Rough figures, taken from calculations and perturbed at random

When N replacing an O atom paired with Ti on the Zr site in monoclinic ZrO2 is calculated with approximate HSE06 (remark: N_O–Ti_Zr(+7) may not be converged; N_O–Ti_Zr(+5) may not be converged), the +7/+5 level below the conduction band minimum is 4.56 eV. We ran approximate HSE06 on the V_O-H_i complex in monoclinic HfO2 (remark: the atom fills the vacancy) and found that its transition level below conduction band (+1/-1) is 0.6 eV. We ran approximate HSE06 on interstitial Li beside Li on the Ga site in β-Ga2O3 [C2/m] and found that its ε(0/-1) measured down from the conduction band edge is 3.27 eV.